Rough figures, taken from calculations and perturbed at random

Calculations on the N_O–Sn_Hf pair in monoclinic hafnium(IV) oxide with approximate HSE06 yield a transition level above valence band (+1/-1) of 2.17 eV.